# Predictions of a model fitted to DFT for real and hypothetical materials

With ML-r2SCAN and r2SCAN+rVV10, we obtain for triclinic C28H26N4O4 [P-1] an electronic permittivity of 3.14. With ML-HSE, we obtain for monoclinic Ca2Sb2O7 [P2_1/c] an electronic permittivity of 3.50. With ML-HSE, we obtain for monoclinic Sc2Ti9O19 [Cc] an electronic permittivity of 5.48. Calculations on orthorhombic TaO(PO4) [Imm2] with ML-HSE yield an electronic permittivity of 3.31. With ML-r²SCAN, we obtain for trigonal Sr3Ga3As2SbO14 [P321] an electronic permittivity of 3.37. With ML-HSE, we obtain for CrVO2ClF [I4/m] an electronic permittivity of 3.68. With ML-r²SCAN, we obtain for rhombohedral MnPdF6 [R-3c] an electronic permittivity by r2SCAN of 5.58. Calculations on monoclinic CrMoO6 [P2_1/c] with ML-HSE yield an electronic permittivity of 4.10. Calculations on Mg2CoV2O8 [C2/c] with ML-HSE06, on the structure from r2SCAN+U yield an electronic permittivity of 4.02. With ML-HSE, we obtain for C12H10F3N3O [P-1] an electronic permittivity of 2.70. With ML-r2SCAN and r2SCAN+rVV10, we obtain for trigonal CsRbNaSb [P-3m1] an electronic permittivity of 6.16. With ML-r²SCAN, we obtain for Sr2VO4Br [Pbcm] an electronic permittivity by r2SCAN of 3.31. With ML-HSE, we obtain for rhombohedral CsSnAuCS6F8 [R-3] an electronic permittivity of 3.01. Calculations on Be3WMo2N6 [P3m1] with ML-r²SCAN yield an electronic permittivity of 10.8. Calculations on monoclinic Zn4(P2Se6)3 [C2/m] with ML-HSE yield an electronic permittivity of 6.04. Calculations on MgGeN2 [Pna21] with ML-HSE yield an electronic permittivity of 4.46. Calculations on Mg3Fe4(PO4)6 [P-1] with ML-HSE yield an electronic permittivity of 3.15. Calculations on triclinic Rb2ZnGeTe4 [P-1] with ML-r²SCAN yield an electronic permittivity by r2SCAN of 5.81. With ML-r²SCAN, we obtain for trigonal CoWBO6 [P321] an electronic permittivity by r2SCAN of 6.74. Calculations on DyHoErYO6 [Ibca] with ML-r²SCAN yield an electronic permittivity of 3.79. With ML-HSE, we obtain for orthorhombic Rb2SrBeH6 [Pmc2_1] an electronic permittivity of 2.89. Calculations on cubic Ca2AsF [Fd-3m] with ML-HSE yield an electronic permittivity of 5.38. With ML-r²SCAN, we obtain for Er2O2Se [P-3m1] an electronic permittivity of 5.14. Calculations on monoclinic Co2FeO3(PO4) [Cm] with ML-HSE yield an electronic permittivity of 4.70. With ML-r2SCAN+U and HSE06, we obtain for tetragonal Be2SiO4 [I-4] an electronic permittivity of 2.77. Calculations on rhombohedral Rh2S3 [R-3c] with ML-HSE06, on the structure from r2SCAN+U yield an electronic permittivity of 16.0. Calculations on monoclinic BeSi2 [C2/c] with ML-r²SCAN yield an electronic permittivity of 13.5. Calculations on monoclinic Sr2CaAl2P4 [C2/m] with ML-r2SCAN and r2SCAN+rVV10 yield an electronic permittivity of 7.93. Calculations on monoclinic CuGaTeO [Cc] with ML-r²SCAN yield an electronic permittivity of 9.2. Calculations on monoclinic Li4Si4Ag4Se3S9 [Pc] with ML-r2SCAN and r2SCAN+rVV10 yield an electronic permittivity of 5.08. Calculations on rhombohedral P2S5 [R-3m] with ML-HSE yield an electronic permittivity of 4.38. With ML-r2SCANh, we obtain for monoclinic BaBeGeO4 [P2_1/c] an electronic permittivity of 3.03.